Estimated by a model fitted to DFT

crystal  symmetry  case  functional  binding energy (positive if they attract) (Fermi level at mid-gap) [eV]
monoclinic HfO2  P21/c  B on Hf's site next to Li on Hf's site  ML-predicted HSE06  0.1